Output of a DFT surrogate for real and hypothetical materials (not simulated directly)

We ran ML-r2SCAN+rVV10 with HSE06 band edges on copper aluminum disulfide (110) [I-42d] grown on germanium telluride (11-20) [R3m] and found that its valence offset (film less substrate) is -1.00 eV.
We ran ML-r2SCAN+rVV10 with HSE06 band edges on Fm-3m GeTe(100) on I-42d CuAlTe2(110) and found that its valence offset (film less substrate) is 0.58 eV.